Neural-network predictions for possibly hypothetical materials:

Calculations on amorphous Sc<sub>39</sub>Si<sub>26</sub>Sb<sub>24</sub>Te<sub>11</sub> with ML-r2SCAN+rVV10 (remark: a learned potential made the glass) yield an energy of formation ΔE<sub>f</sub> of -0.53 eV per atom.
With ML-r²SCAN, we obtain for the largely disordered LaTc/a-HfSiO<sub>4</sub> interface (remark: a learned potential made the glass; this method failed a lab check) an effective gate work function φ<sub>m</sub>,eff of 3.60 eV.
Calculations on the (10-1) surface of Li2La2BeO5 (P-1) (from the bulk band edges) with ML-r²SCAN yield an ionization potential of 4.52 eV.
Calculations on YRhCoSi<sub>2</sub> (P4/nmm) with ML-r²SCAN yield an ω<sub>p</sub> of 3.72 eV.
With ML-r2SCAN+rVV10, we obtain for BaMg2O3 (Immm) an estimated band gap of 3.70 eV.
Calculations on SnSe(101) (Pnma) with ML-r2SCAN+rVV10 yield an E<sub>surf</sub> of 0.35 J m⁻².
Calculations on CaTm<sub>2</sub>O<sub>4</sub> (Cmcm) with ML-r2SCANh (remark: without LO-TO splitting) yield a highest optical phonon frequency at Γ of 638 1/cm.
Calculations on AlGaAs<sub>2</sub>(110) covered by TaC with ML-r2SCAN with HSE06 band edges (remark: this method failed a lab check) yield an n-type SBH of 0.66 eV.
Calculations on ZnSiP<sub>2</sub> (I-42d) with ML-r²SCAN yield a high-frequency relative permittivity of 9.4.
With ML-r²SCAN, we obtain for the (111) surface of UTi3W4 (Pmmm) an E<sub>surf</sub> of 2.48 J m⁻².
Calculations on the point defect V<sub>Co</sub><sup>×</sup> in CoNi<sub>3</sub>Al<sub>4</sub> (P4/mmm) (Co-rich) with ML-r²SCAN yield an E<sub>f</sub> of 0.98 eV.
Calculations on ordered NiGa<sub>0.25</sub>Al<sub>0.75</sub> (R3) with ML-GGA-PBEsol yield an estimated band gap of 0.00 eV.
With ML-r2SCAN+U and HSE06, we obtain for ordered Sr<sub>0.5</sub>Ca<sub>0.5</sub>Ni<sub>6</sub>O<sub>11</sub> (C2/c) a high-frequency relative permittivity of 6.36.
Calculations on TiH<sub>2</sub>(112) (I4/mmm) deposited on NiSi<sub>3</sub>P<sub>4</sub>(100) (I-42m) with ML-r2SCAN+rVV10 with HSE06 band edges (remark: this method failed a lab check) yield an n-type SBH of 0.58 eV.
With ML-r²SCAN, we obtain for GeNb<sub>2</sub>O<sub>6</sub> (Cc) (remark: without LO-TO splitting) a highest optical phonon frequency at Γ of 909 1/cm.
Calculations on BaCu<sub>2</sub>SnB<sub>2</sub>Pb<sub>2</sub>S<sub>9</sub> (Pc) (at a temperature of 300 K) with ML-r²SCAN yield a monoisotopic lattice thermal conductivity of 0.48 W m⁻¹ K⁻¹.
With ML-r²SCAN, we obtain for Ca<sub>2</sub>SiO<sub>4</sub> (Cccm) a mean linear CTE at 300 K of 9.6 ppm/°C.
With ML-r²SCAN, we obtain for Ni<sub>12</sub>AlAs<sub>3</sub> (P4/mmm) an estimated band gap of 0.00 eV.
With ML-r2SCAN+rVV10, we obtain for La(111) on ZrO2(101) (tetragonal zirconia structure) (remark: this method failed a lab check) a work of interfacial separation per unit area of 1.65 J m⁻².
With ML-GGA-PBEsol, we obtain for Zr<sub>6</sub>AlTe<sub>2</sub> (P-62m) a K<sub>0</sub> of 114 GPa.
With ML-RPBE, we obtain for Hf<sub>3</sub>Ir<sub>2</sub>In<sub>3</sub>(10-10) (P-62m) an E<sub>ads</sub>(O) from RPBE of -2.22 eV.
Calculations on K<sub>2</sub>PoSe<sub>3</sub> (R-3m) with ML-r²SCAN yield a K<sub>0</sub> of 25.1 GPa.
Calculations on the (111) surface of ThB2C (Pmma) with ML-r2SCAN+rVV10 yield an E<sub>surf</sub> of 1.82 J m⁻².
With ML-r2SCAN+rVV10, we obtain for amorphous Ga<sub>45</sub>In<sub>4</sub>Te<sub>51</sub> (remark: a learned potential made the glass) an E of 37.2 GPa.